## body-centered tetragonal In, arsenic dissolved at low concentration
ML-r²SCAN results
enthalpy of dissolution of the solute from its elemental form: 0.44 eV

## Nb [Im-3m], dilute Si solute
ML-r²SCAN results
enthalpy of dissolution of the solute from its elemental form: -1.10 eV

## Sb [R$\bar{3}$m], barium dissolved at low concentration
ML-r2SCAN+rVV10 results
enthalpy of dissolution of the solute from its elemental form: -1.11 eV

## Bi [R$\bar{3}$m], tantalum dissolved at low concentration
ML-r2SCAN+rVV10 results
enthalpy of dissolution of the solute from its elemental form: 3.18 eV